Approximate values: calculated results with some random noise added.

Note that the approximate r2SCAN ΔE$_{m}$ for 3D migration for Sc migration by the vacancy mechanism in MgO (Fm-3m, rock-salt, on Mg's site, paired with a vacancy of Mg, charge -1) is 3.30 eV.
According to approximate HSE06 + SOC, the E$_{seg}$ relative to the bulk for the aluminum impurity occupying silicon site 2 in plane 2, surrounded by 4 Si, at an amorphous Ti$_{0.33}$Si$_{0.67}$ contact on silicon (sample 4) equals -0.8 eV.
With exchange and correlation described by approximate HSE06 + SOC, the barrier height for electrons going from ZnTe to Hg$_{0.625}$Mg$_{0.375}$Se for the interface of ZnTe with Hg$_{x}$Mg$_{1-x}$Se (x = 0.625) grown on ZnTe(001) is -1.75 eV.
This section concerns Al$_\text{Mg}$–H$_\text{i}$ in MgO (Fm$\bar{3}$m, No. 225), whose pairing energy for Al$_\text{Mg}^{+1}$ + H$_\text{i}^{+1}$ ⇌ (Al$_\text{Mg}$–H$_\text{i}$)$^{+2}$ (energy cost of separating the pair) in approximate HSE06 is about -0.43 eV.
In the approximate r2SCAN (VASP, relaxed) description of the selenium impurity occupying silicon site 1 in plane 1, surrounded by 4 Si, at an amorphous Ni$_{0.50}$Si$_{0.50}$ contact on silicon (sample 3), the n-SBH change is about -0.4 eV.
Based on approximate r2SCAN, the E(0/-2) - E$_{VBM}$ for Na on Zn's site next to a vacancy of Zn in wurtzite ZnO (P63mc) (remark: the host may rearrange around Na_Zn–v_Zn(0)) is estimated at 0.6 eV.
The approximate r2SCAN result for the upper bound to the energy barrier for 2D migration in the (0 1 0) plane of interstitial chromium (Cr$_\text{i}$) diffusion in ordered ferroelectric Hf$_{0.5}$Zr$_{0.5}$O$_{2}$ (q = +3, unpaired electrons: 3) is 4.0 eV.
Q: What is the approximate HSE06 partition energy E$_{part}$ (in In$_{0.5}$Al$_{0.5}$P − in In$_{0.5}$Ga$_{0.5}$P) for Mg substituting for Al, Ga or In at the In$_{0.5}$Al$_{0.5}$P/In$_{0.5}$Ga$_{0.5}$P(001) interface (1.55 x 10^14 cm^-2)? A: about 0.18 eV.
This section concerns interstitial antimony (Sb$_\text{i}$) diffusion in α-quartz GeO$_{2}$ (q = +3), whose three-dimensional diffusion barrier (upper limit) in approximate r2SCAN is about 0.9 eV.
